Estimates for ideal, clean interfaces

RuO2(100)/hexagonal MoTe2(0001) interface
functional: estimated r2SCAN+rVV10
remark: this method failed a lab check: work of separation
work of separation: 0.4 J/m^2

Co(0001)/CaMoO4(112) (scheelite type) interface
functional: estimated r2SCAN+rVV10
remark: this method failed a lab check: a work of adhesion's change between two substrates
work of separation: 0.9 J/m^2

TiN(001)/BN(0001) (layered boron nitride structure) interface
functional: estimated r2SCAN+rVV10
remark: this method failed its lab check
work of separation: 0.4 J/m^2

Au(111)/MgCO3(10−14) (calcite type) interface
functional: estimated r2SCAN+rVV10
remark: this method failed a lab check: a work of adhesion's change between two substrates
work of separation: 0.4 J/m^2

V2C(110)/RbH(110) interface
functional: estimated r2SCAN+rVV10
remark: this method failed a lab check: work of separation
work of separation: 1.2 J/m^2

LuPd(110)/Li2Te(110) interface
functional: estimated r2SCAN+rVV10
remark: this method failed a lab check: work of separation
work of separation: 1.1 J/m^2

Pm-3m YbIn(111) on Cmcm ZrSi2(001)
functional: estimated r2SCAN+rVV10
work of separation: 2 J/m^2

Sc5Ge3(0001)/TaSi2(0001) interface
functional: estimated r2SCAN+rVV10
work of separation: 3.1 J/m^2